These calculated values have been blurred a little, so none is exact

We ran approximate r2SCAN on interstitial Ge atoms with charge 0 in Al2O3 (space group C2/m) (θ-phase) and found that its activation energy for migration (along [0 1 0]) is 0.92 eV.

When a complex of chlorine in place of one oxygen atom and a nitrogen atom occupying an oxygen site in monoclinic ZrO2 is calculated with approximate HSE06, the neutral complex dissociation energy is 3.4 eV.

When the Ca_Hf-Zr_Hf pair in monoclinic HfO2 is calculated with approximate HSE06 (remark: the host may rearrange around Ca_Hf–Zr_Hf(0); the host may rearrange around Ca_Hf(0)), the neutral complex dissociation energy is 0.5 eV.

When B replacing a C atom next to B in place of one C atom in 4H-SiC is calculated with approximate HSE06, the charge-neutral pair binding energy is 0.49 eV.

When F on O's site next to Sn on Ga's site in β-Ga2O3 is calculated with approximate HSE06, the neutral complex dissociation energy is 0.3 eV.

We ran approximate HSE06 on a V_O vacancy in quartz-type GeO2 and found that its +2/0 thermodynamic level (from VBM) is 2.12 eV.

When a nearest-neighbor pair of a Sc vacancy and Al in place of one Sc atom in cubic Sc2O3 (space group Ia-3) is calculated with approximate HSE06 (remark: the host may rearrange around Al_Sc–v_Sc(+2); the host may rearrange around Al_Sc–v_Sc(+1)), the thermodynamic charge transition level (+2/+1) from the valence band is 0.78 eV.

When In_Ru bound to a nearest-neighbour Ru vacancy in Ru (space group P63/mmc) (hcp) is calculated with approximate r2SCAN, the rate-limiting migration barrier (in all three dimensions) is 2.66 eV.